Surrogate-model predictions

Compound & Space group & System & Method & Migration barrier [eV] \\
\hline
SiC & P63mc & Nb migration by the interstitial mechanism, 4H, charge +2 & surrogate DFT-r2SCAN & 2.69 \\